Q: What does ML-r2SCAN+rVV10 give for C4H4S4Cr2 (#5) (remark: without LO-TO splitting)?
A: The highest zone-center phonon is 3014 cm-1.

Task: estimate the ML-r2SCAN result for glassy 93GeO2·7SiO2 (remark: a learned potential made the glass).
Answer: static dielectric constant 5.5

Task: estimate the ML-r2SCAN result for La5Ge2Bi (#140).
Answer: plasma frequency 1.7 eV

Task: estimate the ML-r2SCAN+rVV10 result for glassy 40Al2O3·46.2ZrO2·13.8La2O3 (remark: a learned potential made the glass).
Answer: formation energy -3.5 eV/atom

Q: What does ML-r2SCAN give for the BiCsO4(010) surface (#65)?
A: The ionization potential is 4.8 eV.

Task: estimate the ML-r2SCAN result for LiSnGe2Se4 (#42).
Answer: formation energy -0.5 eV/atom

Q: What does ML-r2SCAN give for largely disordered Hf3Ta in contact with a-ZrO2 (remark: a learned potential made the glass)?
A: The unrelaxed work of separation is 4.8 J/m².

Q: What does ML-HSE06 give for substitutional manganese on the platinum site (MnPt) in PtSb2S4 (#12) (remark: further charges may be stable)?
A: The transition level above valence band (0/-1) is 0.9 eV.

Q: What does ML-r2SCAN+rVV10 with HSE06 band edges give for Rh(001) on MgGa2O4(001) (spinel structure)?
A: The electron barrier is 1.9 eV.

Task: estimate the ML-r2SCAN+rVV10 result for cubic YMg(100) on trigonal selenium(10-10) (remark: this method failed a lab check).
Answer: work of separation 4.7 J/m²

Task: estimate the ML-r2SCAN with HSE06 band edges result for N on O's site in MgAu2O4 (I41/a) (remark: further charges may be stable).
Answer: transition level above valence band (0/-1) 2.5 eV

Q: What does an ML model of a learned potential give for glassy Ga12Sb16Te72?
A: The density is 5.8 g/cm³.

Q: What does ML-r2SCAN give for largely disordered SiSr in contact with a-HfSiO4, with 2 O/nm² at the interface (remark: a learned potential made the glass)?
A: The unrelaxed work of separation is 2.2 J/m².

Task: estimate the ML-r2SCAN+rVV10 result for the La3GaP4(311) surface (#215).
Answer: surface energy 0.8 J/m2

Q: What does ML-r2SCAN with HSE06's shift give for glassy 59.8Ta2O5·27.1Al2O3·13.1TiO2 (remark: a learned potential made the glass; this method failed a lab check)?
A: The predicted Tauc gap is 4.6 eV.

Task: estimate the ML-r2SCAN result for the Si–Co antisite pair in Co4Si7P (#215) (charge: 0).
Answer: energy to exchange two nearby atoms 2.4 eV

Q: What does ML-r2SCAN+rVV10 with HSE06 band edges give for monoclinic bismuth vanadate (010) with a trirutile magnesium antimonate (001) overlayer?
A: The valence offset (film less substrate) is -0.6 eV.

Task: estimate the ML-r2SCAN result for La2Mg6P (Fm-3m).
Answer: plasma frequency 3.0 eV

Task: estimate the ML-r2SCAN with HSE06 band edges result for interstitial H in RbLi2P (Pmmn) (in the growth that favours it most) (remark: further charges may be stable).
Answer: formation energy with Fermi level in mid gap 1.0 eV

Task: estimate the ML-r2SCAN with HSE06 band edges result for substitutional cerium on the zinc site (CeZn) in ordered ZnSe0.5S0.5 (#160) (remark: further charges may be stable).
Answer: transition level above valence band (+1/0) 2.6 eV

Task: estimate the ML-r2SCAN+rVV10 with HSE06 band edges result for body-centered cubic tungsten(110) on top of orthorhombic gadolinium scandate (001) (remark: this method failed a lab check; 4f levels left out).
Answer: electron barrier 2.4 eV

Q: What does ML-r2SCAN+rVV10 with HSE06 band edges give for tin(100) on top of zinc tungstate (010)?
A: The electron barrier is 0.6 eV.

Task: estimate the ML-r2SCAN+rVV10 result for glassy Na22Si55Se23 (remark: a learned potential made the glass).
Answer: density 3.1 g/cm³

Task: estimate the ML-RPBE result for the Mg2Hf4O9(0001) surface (#165).
Answer: adsorption energy of H by RPBE -0.4 eV